These calculated values have been blurred a little, so none is exact

When O on F's site next to interstitial H in CaF2 (space group Fm-3m) is calculated with approximate HSE06 hybrid DFT, the transition level above valence band (+1/0) is 1.69 eV.
When a complex of tin on a lattice site and magnesium on a lattice site (Sn_{C}–Mg_{C}) in cubic diamond (C) is calculated with approximate HSE06 hybrid DFT, the transition level above valence band (-1/-2) is 4.9 eV.
When O on S's site next to a vacancy of Mo in 2H-MoS2 (space group P63/mmc) is calculated with approximate HSE06 hybrid DFT, the transition level above valence band (-1/-2) is 1.06 eV.
We ran approximate HSE06 hybrid DFT on a complex of a substitutional lanthanum impurity at the zirconium site and a substitutional aluminum impurity at the hafnium site (La_{Zr}–Al_{Hf}) in HfZrO4 (space group #7) (an ordered alloy) (remark: Al_Hf–La_Zr(0) can rearrange into a lower defect; the host may rearrange around Al_Hf–La_Zr(0); Al_Hf–La_Zr can rearrange into a lower defect) and found that its transition level above valence band (0/-2) is 1.68 eV.